Surrogate-model predictions

Within surrogate r2SCAN+rVV10, Pm-3m TbHg(110) on I-42m Cu2HgSiTe4(110) (remark: this method failed a lab check: work of separation) is found to have a separation work of 1.8 J m⁻². cubic C(111) with a cubic KHgF3(110) overlayer was studied in surrogate r2SCAN+rVV10, where its separation work equals 2.2 J m⁻². tetragonal Cu2CdSnS4(001) with a cubic CaS(100) overlayer was studied in surrogate r2SCAN+rVV10, where its separation work equals 0.7 J m⁻². cubic ZnS(110) with a tetragonal AgAuF4(110) overlayer was studied in surrogate r2SCAN+rVV10, where its separation work equals 0.6 J m⁻². hexagonal WSe2(0001) with a cubic Ra(110) overlayer was studied in surrogate r2SCAN+rVV10 (remark: this method failed a lab check: work of separation), where its separation work equals 0.7 J m⁻². Within surrogate r2SCAN+rVV10, monoclinic MgWO4(010) with a rhombohedral KPrTe2(10-14) overlayer is found to have a separation work of 0.6 J m⁻². Within surrogate r2SCAN+rVV10, Pm-3m BaNbO3(110) on P6/mmm TiB2(10-11) is found to have a separation work of 2 J m⁻². Im-3m Ta(110) on Im-3m Cr(100) was studied in surrogate r2SCAN+rVV10, where its separation work equals 3.6 J m⁻². Within surrogate r2SCAN+rVV10, cubic InSb(111)B with a tetragonal CdAs2(100) overlayer is found to have a separation work of 0.9 J m⁻². orthorhombic BaH2(001) with a hexagonal Ni3N(0001) overlayer was studied in surrogate r2SCAN+rVV10 (remark: this method failed a lab check: work of separation), where its separation work equals 1.7 J m⁻². tetragonal Ca4Sb2O(001) with a cubic Co2MnSi(111) overlayer was studied in surrogate r2SCAN+rVV10 (remark: this method failed a lab check: work of separation), where its separation work equals 1.7 J m⁻². Within surrogate r2SCAN+rVV10, TiSi2(010) [Cmcm] with an orthorhombic SrRuO3(010) overlayer is found to have a separation work of 4.3 J m⁻². Within surrogate r2SCAN+rVV10, cubic LuMg(100) with a cubic TiRe(100) overlayer is found to have a separation work of 4.3 J m⁻². tetragonal TaO2(100) with a hexagonal LaCu2(0001) overlayer was studied in surrogate r2SCAN+rVV10, where its separation work equals 1.5 J m⁻². Within surrogate r2SCAN+rVV10, orthorhombic SiSe2(010) with an orthorhombic Sr3P4(110) overlayer is found to have a separation work of 0.4 J m⁻². Within surrogate r2SCAN+rVV10, orthorhombic Ca2SnO4(101) with a tetragonal FePt(001) overlayer (remark: this method failed a lab check: work of separation) is found to have a separation work of 1.4 J m⁻².